Estimated by a model fitted to DFT

At the ML-estimated HSE06 hybrid DFT level, the S–Ag complex (SN–AgGa) in wurtzite GaN shows a pairing energy for (Ag_Ga–S_N) (q = +1) from Ag_Ga (q = 0) + S_N (q = +1) (positive if bound) of 0.49 eV.
According to ML-estimated HSE06 hybrid DFT, the Sn–Be complex (SnSi–BeSi) in 4H-SiC has a pairing energy for Fermi level at the conduction band minimum (positive if bound) of 0.07 eV.
At the ML-HSE06 hybrid DFT level, the Re–P complex (ReHf–PHf) in monoclinic HfO₂ (P2₁/c, monoclinic) shows a pairing energy for (P_Hf–Re_Hf) (q = -1) from P_Hf (q = -1) + Re_Hf (q = 0) (positive if bound) of 0.32 eV.
At the ML-predicted HSE06 hybrid DFT level, the Mn–Ni complex (Mnᵢ–Ni_B) in hexagonal BN shows a pairing energy for neutral defects (positive if bound) of 4.95 eV.
According to ML-predicted HSE06 hybrid DFT, As on O's site next to Y on Sc's site in cubic Sc2O3 (Ia-3) has a pairing energy for (As_O–Y_Sc) (q = +5) from As_O (q = +5) + Y_Sc (q = 0) (positive if bound) of 0.27 eV.
At the ML-HSE06 hybrid DFT level, the Cu–Na complex (Cuᵢ–Na_Ga) in β-Ga₂O₃ (C2/m, monoclinic) shows a pairing energy for (Na_Ga–Cuᵢ) (q = +2) from Na_Ga (q = 0) + Cuᵢ (q = +2) (positive if bound) of 0.85 eV.
At the estimated HSE06 hybrid DFT level, the H–Fe complex (Hᵢ–Feᵢ) in wurtzite AlN (P6₃mc, hexagonal) shows a pairing energy for (Feᵢ–Hᵢ) (q = 0) from Feᵢ (q = +1) + Hᵢ (q = -1) (positive if bound) of 1.22 eV.
At the ML-HSE06 hybrid DFT level, the Sn–Sb complex (SnIn–SbIn) in zinc-blende InP (F4̄3m, cubic) shows a pairing energy for neutral defects (positive if bound) of -0.13 eV.
At the ML-predicted HSE06 hybrid DFT level, the Cu–Ni complex (Cuᵢ–Ni_Si) in Si₂N₂O (Cmc2₁, orthorhombic) shows a pairing energy for (Ni_Si–Cuᵢ) (q = 0) from Ni_Si (q = -1) + Cuᵢ (q = +1) (positive if bound) of 1.78 eV.
According to ML-predicted HSE06 hybrid DFT, Ti on Zr's site next to Y on Hf's site in HfZrO4 (Pc) (an ordered alloy) has a pairing energy for Fermi level in the middle of the gap (positive if bound) of 0.13 eV.
According to ML-HSE06 hybrid DFT, the Mg–Ga complex (MgW–GaW) in 2H-WSe₂ has a pairing energy for (Ga_W–Mg_W) (q = -2) from Ga_W (q = -1) + Mg_W (q = -1) (positive if bound) of 0.43 eV.
According to surrogate HSE06 hybrid DFT, Mn on Mo's site next to Ti on Mo's site in 2H-MoS2 (P63/mmc) has a pairing energy for neutral defects (positive if bound) of 0.7 eV.